Surrogate-model predictions

{"formula": "SiC", "sg": "F-43m", "case": "Sc migration by the vacancy mechanism, 3C, on C's site, paired with a vacancy of C, charge +1", "xc": "ML-predicted DFT (r2SCAN)", "migration barrier [eV]": 5.94}
{"formula": "Al2O3", "sg": "R-3c", "case": "Sb migration by the interstitial mechanism, corundum, charge +3", "xc": "estimated DFT (r2SCAN)", "migration barrier [eV]": 3}
{"formula": "Ga2O3", "sg": "C2/m, No. 12", "case": "iron diffusing interstitially, β-phase, q=+1", "xc": "ML-estimated DFT (r2SCAN)", "migration barrier [eV]": 0.13}
{"formula": "ZrO2", "sg": "P21/c", "case": "Nb migration by the interstitial mechanism, monoclinic, charge +5", "xc": "ML-DFT (r2SCAN)", "migration barrier [eV]": 2.15}
{"formula": "Si", "case": "copper diffusing interstitially, q=-1", "xc": "ML-DFT (r2SCAN)", "migration barrier [eV]": 0.43}
{"formula": "HfO2", "sg": "Pca21, No. 29", "case": "arsenic diffusing interstitially, polar orthorhombic, q=+3", "xc": "ML-predicted DFT (r2SCAN)", "migration barrier [eV]": 2.13}
{"formula": "GeO2", "sg": "P42/mnm, No. 136", "case": "cobalt diffusing interstitially, rutile, q=+3", "xc": "ML-estimated DFT (r2SCAN)", "migration barrier [eV]": 2.33}
{"formula": "BAs", "sg": "F-43m, No. 216", "case": "vacancy-assisted diffusion of substitutional copper on boron sites, zinc-blende, q=-1", "xc": "ML-predicted DFT (r2SCAN)", "migration barrier [eV]": 3.52}
{"formula": "TaC", "sg": "Fm-3m, No. 225", "case": "vacancy-assisted diffusion of substitutional fluorine on carbon sites, rock-salt", "xc": "estimated DFT (r2SCAN)", "migration barrier [eV]": 2.95}